A fitted model's guesses for possibly hypothetical materials.

formula & symmetry & system & functional & remark & transition level above valence band (0/-1) [eV] \\
\hline
trigonal Po$_{2}$Te & P3$_{1}$12, #151 & Po monovacancy & ML-DD-RSH-CAM & further charges may be stable & 0.11 \\
orthorhombic Rb$_{2}$ZnH$_{4}$ & Pnma, #62 & Li on the Zn site & ML-DD-RSH-CAM & further charges may be stable & 2.72 \\
SiSb2 & P21/c & Sb vacancy & ML-r²SCAN with HSE06 band edges & further charges may be stable & 0.29 \\
SiV2O7 & P63/m & Al on Si's site & ML-HSE06 & further charges may be stable & 0.90 \\
orthorhombic Sr$_{2}$Bi$_{2}$O$_{7}$ & Imma, #74 & Sn on the Bi site & ML-r²SCAN with HSE06 band edges & further charges may be stable & 0.80 \\
rhombohedral Ag$_{3}$NSO$_{3}$ & R3c, #161 & N on the O site & ML-r²SCAN with HSE06 band edges & further charges may be stable & 1.07 \\
cubic Ra$_{3}$ZnO$_{4}$ & P-43m, #215 & O on the Zn site & ML-r²SCAN with HSE06 band edges & further charges may be stable & 1.32 \\
rhombohedral KLi$_{6}$RuO$_{6}$ & R-3m, #166 & Dy on the Ru site & ML-r²SCAN with HSE06 band edges & further charges may be stable; 4f levels left out & 1.10 \\
BaGeSiS4 & P21/m & Mn on Ge's site & ML-HSE06 & further charges may be stable & 2.88 \\
monoclinic silicon disulfide (SiS$_{2}$) & P2$_{1}$/c, #14 & S monovacancy & ML-DD-RSH-CAM & further charges may be stable & 4.17 \\
monoclinic Ga$_{2}$Si$_{2}$O$_{7}$ & P2$_{1}$/c, #14 & vanadium on the Ga site & ML-r²SCAN with HSE06 band edges & further charges may be stable & 5.24 \\
hexagonal SrAs & P-62m, #189 & Sn on the As site & ML-r²SCAN+rVV10 with HSE06 band edges & further charges may be stable & 0.52 \\
tetragonal MgZn$_{2}$P$_{2}$ & P-4m2, #115 & C on the P site & ML-r²SCAN with HSE06 band edges & further charges may be stable & 0.00 \\
orthorhombic Ba$_{2}$BiInSe$_{5}$ & Cmc2$_{1}$, #36 & N on the Se site & ML-DD-RSH-CAM & further charges may be stable & 0.57 \\
YKTe2 & P3m1 & Cl on Te's site & ML-r²SCAN+rVV10 with HSE06 band edges & further charges may be stable & 2.16 \\
InAgGeS4 & I-4 & V(S) & ML-HSE06 & further charges may be stable & 2.07 \\